Estimates for ideal, clean interfaces

| crystal | theory | remark | work of separation [J/m²] |
|---|---|---|---|
| Os(0001) (P6$_{3}$/mmc)/NiAl(110) (Pm$\bar{3}$m) junction | ML-estimated r2SCAN+rVV10 | - | 4.65 |
| NaLuS$_{2}$(0001) (R$\bar{3}$m)/TiS$_{3}$(001) (P2$_{1}$/m) junction | ML-estimated r2SCAN+rVV10 | - | 0.36 |
| P4/mmm BaNb4O6(001) on Fm-3m LuS(100) | ML-estimated r2SCAN+rVV10 | - | 1.74 |
| NbP(001) (I4$_{1}$md)/CaMg$_{2}$Bi$_{2}$(0001) (P$\bar{3}$m1) junction | ML-estimated r2SCAN+rVV10 | this method failed a lab check: work of separation | 2 |
| K$_{3}$Sb(10$\bar{1}$0) (P6$_{3}$/mmc)/BaPdS$_{2}$(110) (Cmcm) junction | ML-estimated r2SCAN+rVV10 | - | 0.7 |
| R-3m Bi3Se4(0001) on Pm-3m NdZn(110) | ML-estimated r2SCAN+rVV10 | - | 2.1 |
| LaCuOS(101) (P4/nmm)/LaLuO$_{3}$(111) (Pnma) junction | ML-estimated r2SCAN+rVV10 | - | 1.41 |
| TaN(11$\bar{2}$0) (P$\bar{6}$m2)/Ti(10$\bar{1}$1) (P6$_{3}$/mmc) junction | ML-estimated r2SCAN+rVV10 | - | 4.88 |
| DyH$_{2}$(110) (Fm$\bar{3}$m)/Pt(111) (Fm$\bar{3}$m) junction | ML-estimated r2SCAN+rVV10 | - | 3.43 |
| I4/mmm In(101) on P2/c Lu2WO6(001) | ML-estimated r2SCAN+rVV10 | this method failed a lab check: work of separation | 0.77 |
| NbAs(103) (I4$_{1}$md)/Pt$_{2}$Si(101) (I4/mmm) junction | ML-estimated r2SCAN+rVV10 | - | 2.07 |
| ThNi$_{2}$(10$\bar{1}$0) (P6/mmm)/TiNiSn(110) (F$\bar{4}$3m) junction | ML-estimated r2SCAN+rVV10 | this method failed a lab check: work of separation | 3.74 |
| Fm-3m ErSb(100) on Cmcm TiSi2(001) | ML-estimated r2SCAN+rVV10 | - | 1.33 |
| Fe(110) (Im$\bar{3}$m)/Xe(100) (Fm$\bar{3}$m) junction | ML-estimated r2SCAN+rVV10 | this method failed a lab check: work of separation | 0.25 |
| LaRh(010) (Cmcm)/Al(100) (Fm$\bar{3}$m) junction | ML-estimated r2SCAN+rVV10 | - | 2.66 |
| TmIn$_{3}$(110) (Pm$\bar{3}$m)/Ta$_{3}$B$_{2}$(110) (P4/mbm) junction | ML-estimated r2SCAN+rVV10 | - | 3.32 |
| Zr$_{5}$Te$_{6}$(11$\bar{2}$0) (P$\bar{3}$m1)/InGaAs$_{2}$(100) (P$\bar{4}$m2) [zincblende (110)] junction | ML-estimated r2SCAN+rVV10 | this method failed a lab check: work of separation | 1.01 |
| KSmS$_{2}$(10$\bar{1}$4) (R$\bar{3}$m)/ZnTe(100) (F$\bar{4}$3m) junction | ML-estimated r2SCAN+rVV10 | - | 0.65 |
| Ti$_{5}$Si$_{3}$(10$\bar{1}$0) (P6$_{3}$/mcm)/HoS(100) (Fm$\bar{3}$m) junction | ML-estimated r2SCAN+rVV10 | - | 2.3 |
| Pnma SrCaGe(001) on R-3c GaF3(0001) | ML-estimated r2SCAN+rVV10 | - | 2.75 |
| ScGe(010) (Cmcm)/MoP(0001) (P$\bar{6}$m2) junction | ML-estimated r2SCAN+rVV10 | - | 3.61 |
| CsPbBr$_{3}$(010) (Pnma)/BaSnO$_{3}$(100) (Pm$\bar{3}$m) junction | ML-estimated r2SCAN+rVV10 | - | 1.19 |
| ThP(100) (Fm$\bar{3}$m)/Ni$_{3}$S$_{2}$(01$\bar{1}$2) (R32) junction | ML-estimated r2SCAN+rVV10 | - | 2.78 |
| CaMg$_{2}$Sb$_{2}$(0001) (P$\bar{3}$m1)/Sr$_{2}$TiO$_{4}$(001) (I4/mmm) junction | ML-estimated r2SCAN+rVV10 | - | 1.2 |
| Pd(001) on layered boron nitride-type BN(0001) | ML-estimated r2SCAN+rVV10 | this method failed its lab check | 0.6 |
| ScNbO$_{4}$(010) (P2/c)/CaH$_{2}$(100) (Pnma) junction | ML-estimated r2SCAN+rVV10 | - | 1.32 |
| Zr(0001) on ZnO(11$\bar{2}$0) | ML-estimated r2SCAN+rVV10 | this method failed a lab check: a work of adhesion's change between two substrates | 3.85 |
| Fm-3m Rh2P(111) on Pm-3m LaPb3(100) | ML-estimated r2SCAN+rVV10 | - | 2.43 |
| TiN(100) (Fm$\bar{3}$m)/MgIn$_{2}$S$_{4}$(100) (Fd$\bar{3}$m) junction | ML-estimated r2SCAN+rVV10 | this method failed a lab check: work of separation | 0.84 |
| Pm-3m VRh3(100) on Cmcm ScGe(111) | ML-estimated r2SCAN+rVV10 | - | 3.86 |
| La$_{2}$GeI$_{2}$(0001) (R$\bar{3}$m)/MgB$_{7}$(001) (Imma) junction | ML-estimated r2SCAN+rVV10 | - | 0.36 |
| InSe(0001) (R3m)/LiZnN(100) (F$\bar{4}$3m) junction | ML-estimated r2SCAN+rVV10 | - | 0.46 |